README: all listed values are machine-learned estimates of what the stated method would give and should not be cited as calculations or measurements. Some random noise has been added.

Density functional theory with ML-predicted r²SCAN+rVV10 puts the separation energy per unit area (after relaxation, impurity kept on the side that minimizes the energy) for Sb(0001) on WO<sub>2</sub>(111) with O at a dose of 1.4e15 cm^-2 between them (remark: this method has passed no lab check, and failed one on pairs that react) at 0.8 J/m².
The entry for the Pb(001)/N-terminated Ti<sub>3</sub>AlN(001) interface with 4.5e14 Cl atoms per square centimetre (remark: not checked against measurements) records the ML-predicted r²SCAN interfacial work of separation (both surfaces relaxed, impurity retained by the one that binds it more strongly) as 0.1 J/m².
Entry for Cr(110) on Ta<sub>2</sub>O<sub>5</sub>(111) with 9.0 O atoms per square nanometre where the two meet (remark: this method failed a lab check: a work of adhesion's change between two substrates): ML-predicted r²SCAN+rVV10 relaxed interfacial work of separation = about 0.9 J/m².
The entry for the In(101)/HfC(001) junction incorporating Al at an areal density of 12.7 nm^-2 (remark: this method has passed no lab check, and failed one on pairs that react) records the ML-predicted r²SCAN+rVV10 relaxed film-substrate work of separation as 1.4 J/m².
For S on a host lattice site located at the Si(111)/LaOs<sub>2</sub> boundary (remark: an idealized interface), we find the ML-predicted r²SCAN dopant segregation energy (best interface site relative to the semiconductor interior, negative if the interface is preferred) to be about -3.0 eV.
The ML-predicted r²SCAN number for the solute segregation energy (energy with the dopant at its preferred interface site less that with it in the semiconductor) of the H interstitial located at the Si(111)/PtIn<sub>2</sub> boundary (remark: an idealized interface) is -1.0 eV.
Applied to the (Sn(Zr)–Pt(Si)) defect complex in ZrSiO4 (I4_1/amd, no. 141), ML-predicted HSE gives the binding energy (positive if they attract) (between neutral defects) as 0.75 eV.
